At the ML-DFT-r2SCAN level, silver scandium boride (Ag₂Sc₆B) (P2/m, monoclinic) shows a luminous transmittance T_lum for a 10 nm thin film of 32.7 %.
At the ML-DFT-r2SCAN level, Ag3Fe2Ni (Pmmn) shows an imaginary part of the interband dielectric function at 1.5 eV of 21.9.